Estimates for ideal, clean interfaces

CoAl (110)/aluminium diboride-type ScB2 (10−11) interface by ML-predicted r2SCAN+rVV10 (remark: this method has passed no lab check, and failed one on pairs that react) => interfacial work of separation 3.37 J/m^2
cubic LiCl (100) on cubic Cu3NbS4 (100) by ML-predicted r2SCAN+rVV10 => interfacial work of separation 0.45 J/m^2
cubic GdSb (100) on hexagonal LaGa2 (0001) by ML-predicted r2SCAN+rVV10 => interfacial work of separation 1.86 J/m^2
tetragonal BaS3 (100) on monoclinic ZnWO4 (110) by ML-predicted r2SCAN+rVV10 => interfacial work of separation 0.96 J/m^2
P63/mmc Cr2AlC(0001) on Pm-3m LaMg(110) by ML-predicted r2SCAN+rVV10 => interfacial work of separation 3.04 J/m^2
hexagonal TaB2 (0001) on cubic LaPt2 (110) by ML-predicted r2SCAN+rVV10 => interfacial work of separation 4.19 J/m^2
hexagonal YbSi2 (11-21) on cubic Mo3Al2C (110) by ML-predicted r2SCAN+rVV10 => interfacial work of separation 3.11 J/m^2
tetragonal TiSb2 (101) on tetragonal Ni3P (100) by ML-predicted r2SCAN+rVV10 => interfacial work of separation 2.46 J/m^2
Pm-3n Mo3Ge(100) on Immm V3B4(110) by ML-predicted r2SCAN+rVV10 => interfacial work of separation 4.17 J/m^2
Bi (0001)/orthorhombic perovskite-type LaGaO3 (010) interface by ML-predicted r2SCAN+rVV10 (remark: this method failed a lab check: a work of adhesion's change between two substrates) => interfacial work of separation 1 J/m^2
orthorhombic Y3Ge5 (001) on tetragonal Cu2ZnGeSe4 (001) by ML-predicted r2SCAN+rVV10 (remark: this method failed a lab check: work of separation) => interfacial work of separation 1.09 J/m^2
hexagonal YCu5 (10-10) on cubic LaS (100) by ML-predicted r2SCAN+rVV10 => interfacial work of separation 1.63 J/m^2
Im-3m V(100) on Fm-3m ZrC(100) by ML-predicted r2SCAN+rVV10 => interfacial work of separation 3.45 J/m^2
F-43m ScAuSn(110) on P63/mmc BN(0001) by ML-predicted r2SCAN+rVV10 => interfacial work of separation 0.38 J/m^2
Li (110)/fluorite-type CeO2 (111) interface by ML-predicted r2SCAN+rVV10 (remark: this method failed a lab check: a work of adhesion's change between two substrates) => interfacial work of separation 2.08 J/m^2
Rh (111)/scheelite-type LiYF4 (101) interface by ML-predicted r2SCAN+rVV10 (remark: this method failed a lab check: a work of adhesion's change between two substrates) => interfacial work of separation 0.61 J/m^2